formula & symmetry & method & result \\
\hline
KAl$_{3}$S$_{5}$ & No. 12 & ML-r²SCAN shifted to the HSE06 gap & refractive index extrapolated to infinite wavelength 2.12 \\
BeSnBi2 & P-1 & ML-r²SCAN+rVV10 & universal anisotropy index A^U 1.77 \\